Formula, Space group, System, Method, Result
LiRaB3O6, Cc, -, ML-r2SCAN+rVV10, direction-averaged phonon thermal conductivity of the isotopically pure crystal at room temperature from the Boltzmann transport equation with r2SCAN 1.49 W/(m K)
H5As3O10, P-1, at 300 K, ML-r2SCAN, k_L (no isotope scattering) 2.42 W/(m K)